Output of a DFT surrogate for materials that may not exist:

When MnZn2H6O6 (P21/c, #14) is calculated with ML-r²SCAN+U, the electron effective mass m* is 0.41 m₀. When N2Mo9Rh (P21/c, #14) is calculated with ML-DFT-r2SCAN, the plasma energy ħω_p is 3.29 eV. When C5H9N9O2S (P-1, #2) is calculated with ML-r²SCAN+rVV10, the electron effective mass m* is 9.0 m₀. When intermetallic Fe3Ir3Pt (P4mm, #99) is calculated with ML-OFR2, the predicted electronic band gap is 0.00 eV.